These calculated values have been blurred a little, so none is exact

Task: estimate the approximate DFT-HSE06 result for Si on Hf's site next to Sr on Hf's site in HfO2 in Pca21 (remark: the host may rearrange around Si_Hf–Sr_Hf(0)).
Answer: charge-state transition level (0/2-) referenced to the VBM 1.8 eV